Q: What does ML-r2SCAN+U give for orthorhombic RbTc4O10 (space group Cmcm)?
A: The min. plasma freq. is 0.19 eV.

Q: What does ML-r2SCAN+rVV10 give for tetragonal MgTe2 (space group I4/mcm)?
A: The first moment of the normalized phonon density of states is 129 cm⁻¹.

Task: estimate the ML-DFT (r2SCAN) result for rhombohedral KZn2(BO3)F2 (space group R32).
Answer: highest thickness coupling coefficient k_t² 0.36 %

Task: estimate the ML-r2SCAN+rVV10 result for R-3 MgPSe3(0001) on Fd-3m Ge(100).
Answer: minimum interfacial distance 3.00 Å

Q: What does ML-r2SCAN+rVV10 shifted to the HSE06 gap give for C12H12Cl2N4O4Pd (space group Cc)?
A: The ideal solar cell efficiency η (thickness L = 0.5 μm, direct absorption) is 1.1 %.

Task: estimate the ML-DFT (r2SCAN) result for monoclinic Sr4GdSbO8 (space group C2).
Answer: predicted lowest direct bandgap 3.65 eV

Q: What does ML-r2SCAN+rVV10 give for C10H8O6Be (space group C2/c)?
A: The energy offset between the first and second valence bands is 0.004 eV.

Q: What does ML-r2SCAN+rVV10 give for Pt(001) on InTaO4(010) (wolframite structure)?
A: The film–substrate separation is 2.00 Å.

Task: estimate the ML-r2SCAN+rVV10 result for BaIn2Pd4PbS8 (space group P3m1).
Answer: longitudinal sound velocity 4.10 km/s

Q: What does ML-DFT (r2SCAN) give for CaZrCu2Ga2 (space group P-3m1)?
A: The real relative permittivity (n² − k²) at 633 nm is 2.7.

Task: estimate the ML-r2SCAN+rVV10 result for Pb3Si (space group P-4m2).
Answer: magnetic moment per atom 0.000 μ_B/atom

Task: estimate the ML-DFT (r2SCAN) result for cubic Na8CaMg3Si4 (space group P-43m).
Answer: maximum IR mode intensity 3164 km/mol

Q: What does ML-hybrid DFT (HSE06) give for monoclinic CaYMnTaO6 (space group Pc)?
A: The RI is 2.03.

Task: estimate the ML-DFT (r2SCAN) result for rhombohedral Ba2Ag2Te3 (space group R-3m).
Answer: frequency of the strongest IR mode 102 cm⁻¹

Task: estimate the ML-r2SCAN+rVV10 result for P63/mcm Ti5Si3(0001) on Fm-3m TiC(100).
Answer: CPD -1.47 eV

Task: estimate the ML-r2SCAN with spin–orbit coupling result for rhombohedral RbAg2RuCl6 (space group R-3).
Answer: hole-band spin splitting 0.00 meV